Pt3In on β-Ga2O3(001) by ML-r2SCAN with HSE06 band edges (remark: this method failed a lab check) => ΦBn 1.22 eV
La2Sn5 on InGaAs2(110) by ML-r2SCAN with HSE06 band edges (remark: this method failed a lab check) => ΦBn -0.07 eV
NbPd3 on BAs(001) by ML-r2SCAN with HSE06 band edges (remark: this method failed a lab check) => ΦBn 1.36 eV
Pd2As on Si(110), with W segregated at the interface by ML-r2SCAN with HSE06 band edges (remark: this method failed a lab check) => ΦBn 0.61 eV
ErSi on β-Ga2O3(100) by ML-r2SCAN with HSE06 band edges (remark: this method failed a lab check; 4f levels left out) => ΦBn 0.02 eV
RhGe on Si(110) by ML-r2SCAN with HSE06 band edges (remark: this method failed a lab check) => ΦBn 0.61 eV
Ti2Ga on H-terminated diamond(100) by ML-r2SCAN with HSE06 band edges (remark: this method failed a lab check) => ΦBn 4.91 eV
TiFe2 on Ge(001) by ML-r2SCAN with HSE06 band edges (remark: this method failed a lab check) => ΦBn 0.43 eV
Yb3Si5 on c-BN(001) by ML-r2SCAN with HSE06 band edges (remark: this method failed a lab check) => ΦBn 3.29 eV
TiC on 4H-SiC(000-1) by ML-r2SCAN with HSE06 band edges (remark: this method failed a lab check) => ΦBn 0.36 eV
LaB6 on AlGaN2(10-10) by ML-r2SCAN with HSE06 band edges (remark: this method failed a lab check) => ΦBn 1.59 eV
HfRh3 on ZnO(000-1) by ML-r2SCAN with HSE06 band edges (remark: this method failed a lab check) => ΦBn 0.02 eV
Sr5Ge3 on SiGe(001) by ML-r2SCAN with HSE06 band edges (remark: this method failed a lab check) => ΦBn 0.61 eV
ZrGa on CdSe(0001) by ML-r2SCAN with HSE06 band edges (remark: this method failed a lab check) => ΦBn -0.54 eV
PdSi on 3C-SiC(110) by ML-r2SCAN with HSE06 band edges (remark: this method failed a lab check) => ΦBn 0.62 eV
AuGa on AlAs(110) by ML-r2SCAN with HSE06 band edges (remark: this method failed a lab check) => ΦBn 1.08 eV
Sn on AlGaN2(0001) by ML-r2SCAN with HSE06 band edges (remark: this method failed a lab check) => ΦBn 1.62 eV
V3Rh on α-Ga2O3(0001) by ML-r2SCAN with HSE06 band edges (remark: this method failed a lab check) => ΦBn 0.30 eV
TaAl3 on SiGe(110) by ML-r2SCAN with HSE06 band edges (remark: this method failed a lab check) => ΦBn 0.61 eV
V2AlC on Si(111) by ML-r2SCAN with HSE06 band edges (remark: this method failed a lab check) => ΦBn 0.40 eV
Zr2Rh on ZnO(10-10) by ML-r2SCAN with HSE06 band edges (remark: this method failed a lab check) => ΦBn -0.25 eV
Mg on ZnO(000-1) by ML-r2SCAN with HSE06 band edges (remark: this method failed a lab check) => ΦBn -0.20 eV
TaPd2 on Ge(111) by ML-r2SCAN with HSE06 band edges (remark: this method failed a lab check) => ΦBn 0.62 eV
ScAs on SiGe(110) by ML-r2SCAN with HSE06 band edges (remark: this method failed a lab check) => ΦBn 0.63 eV
VIr on ZnO(000-1) by ML-r2SCAN with HSE06 band edges (remark: this method failed a lab check) => ΦBn 0.03 eV
Zr5Ge3 on InAs(110) by ML-r2SCAN with HSE06 band edges (remark: this method failed a lab check) => ΦBn -0.45 eV
NiSi2 on 3C-SiC(110) by ML-r2SCAN with HSE06 band edges (remark: this method failed a lab check) => ΦBn 0.46 eV
CuGa2 on Ge(111) by ML-r2SCAN with HSE06 band edges (remark: this method failed a lab check) => ΦBn 0.69 eV
Sc5Si3 on Si(111) by ML-r2SCAN with HSE06 band edges (remark: this method failed a lab check) => ΦBn 0.21 eV
NiSi2 on ZnO(000-1) by ML-r2SCAN with HSE06 band edges (remark: this method failed a lab check) => ΦBn -0.07 eV
Rh3Se8 on Ge(100) by ML-r2SCAN with HSE06 band edges (remark: this method failed a lab check) => ΦBn 0.46 eV
MgCu2 on InAlAs2(110) by ML-r2SCAN with HSE06 band edges (remark: this method failed a lab check) => ΦBn 0.45 eV